At the ML-r²SCAN level, the (010) facet of Y₂Pd₃Au₂ (space group C2/m, monoclinic) shows a surface energy of 1.28 J/m2.
At the ML-r2SCAN+rVV10 with HSE06 band edges level, ZnSnF₆(01-12) covered by SrBr₂(001) shows a valence offset (film less substrate) of 3.82 eV.
According to ML-r2SCAN with HSE06 band edges, an O vacancy defect in In₄Ge₃O₁₂ (space group I-43d, cubic) (in the growth regime where the defect forms most readily) (remark: further charges may be stable) has a formation energy with Fermi level in mid gap of -0.80 eV.
At the ML-r2SCAN+rVV10 level, Al₃Sc(111) on Mo₂C(110) (remark: this method failed a lab check) shows a work of separation of 3.64 J/m².
According to ML-r2SCAN+rVV10 with HSE06 band edges, monolayer Sb₂Te₃ in contact with Cu₃Au(111) (remark: this method failed a lab check) has an electron barrier of -0.26 eV.
At the ML-r2SCAN with HSE06's shift level, a-Ta₀.₅₈Sc₀.₁₈Nb₀.₁₈Si₀.₀₆O₂.₂₉ (remark: a learned potential made the glass; this method failed a lab check) shows an estimated Tauc gap of 4.53 eV.
At the ML-r2SCAN+rVV10 with HSE06 band edges level, monolayer α-In2Se3 (octahedral In down) on Re(0001) (remark: this method failed a lab check) shows an electron barrier of -0.20 eV.
At the ML-r²SCAN level, Hf₄Ni₃C₂N₉ (space group P-3m1, trigonal) shows a bulk modulus of 175 GPa.
At the ML-r2SCAN+rVV10 level, CsRbSn₂I₆ (space group P2₁/m, monoclinic) shows a hole mass of 0.34 m_e.
At the ML-r2SCAN+rVV10 level, a film of BeO(10-10) on ScB₂(10-11), lattice match 3 (remark: this method failed a lab check) shows a work of separation of 1.33 J/m².
At the ML-r²SCAN level, Ca₂RhZn₂ (space group Immm, orthorhombic) shows a plasma frequency of 4.48 eV.
According to ML-r2SCAN+rVV10 with HSE06 band edges, antisite S on the As sublattice in As₂Te₂S (space group R-3m, rhombohedral) (remark: further charges may be stable) has a transition level above valence band (0/-1) of 0.34 eV.
At the ML-r2SCAN+U level, ZnCrP2O7 (space group P-1) shows a mean electron mass of 2.22 m_e.
According to ML-HSE06, on the structure from r2SCAN+U, LaY3Cr4O12 (space group P212121) has an electronic permittivity of 4.68.
According to ML-r²SCAN, K₂N₂SO₅ (space group P2₁, monoclinic) has an electronic permittivity of 2.22.
At the ML-r2SCAN+rVV10 with HSE06 band edges level, Cmc21 HfGeTe4(010) on Cm InGa3N4(010) [wurtzite (11-20)] shows a valence offset (film less substrate) of 1.20 eV.